Surrogate-model predictions for possibly hypothetical materials (not first-principles results)

ML-r2SCAN+rVV10 with HSE06 band edges predicts that monolayer Sb2Te3 on ZrN(100) (remark: this method failed a lab check) has an n-type barrier height of -0.44 eV.
ML-r²SCAN gives Dy5Cr(BO3)6 (space group P-3) a modulus of rigidity (G) of 69 GPa.
ML-r²SCAN gives the (100) surface of CuFeGaO4 (space group Imma) an E_surf of 1.24 J m-2.
ML-r2SCAN+rVV10 gives a-Sn0.58Ge0.23In0.13Ga0.06O1.905 (remark: a learned potential made the glass) a density of 6.09 g/cm3.